Learned estimates of DFT results for known or invented materials (not simulated directly)

1. triclinic C5H5B5S2 [#2]: ML-r²SCAN+rVV10 mean electron mass 3 electron masses
2. triclinic Li2O8W2Zn [#2]: ML-r2SCAN mean electron mass 3 electron masses
3. triclinic C18H18Bi2Br6Se4 [#2]: ML-r²SCAN+rVV10 mean electron mass 1.8 electron masses
4. cubic BaCrO6RuSr [#216]: ML-r2SCAN mean electron mass 1.9 electron masses